formula & symmetry & system & theory & remark & result \\
\hline
Sb$_2$Te$_2$S & R-3m, #166 & (01-111) slab, from the bulk band edges & ML-HSE & - & ionization energy 4.65 eV \\
RuGe15B8P8 & C2 & (100) surface & ML-r²SCAN & - & surface energy 1.35 J/m2 \\
PrInS2 & P21/m & - & ML-r²SCAN+rVV10 & - & mean lattice thermal conductivity with one isotope of each element at 300 K by the Boltzmann equation in r2SCAN 1.46 W/(m K) \\
WMo$_3$Te$_4$Se$_4$ & P3m1, #156 & vacant Se site, in the growth limit that most favours this defect & ML-r²SCAN with HSE06 band edges & further charges may be stable & formation energy with Fermi level in mid gap 2.50 eV \\
amorphous Se$_{54}$Te$_{25}$Ga$_{15}$Si$_6$ & - & - & ML-r²SCAN+D3 & a learned potential made the glass & predicted gap without tail states 1.20 eV \\
FeZn13 on ZnS(001) & - & - & ML-r²SCAN with HSE06 band edges & this method failed a lab check & electron barrier 1.30 eV \\
YFe4Cu & F-43m & - & ML-r²SCAN & - & plasma frequency 3.45 eV \\
Ir & Fm-3m & dilute Pd solute & ML-r²SCAN & - & heat of solution from its element 0.63 eV \\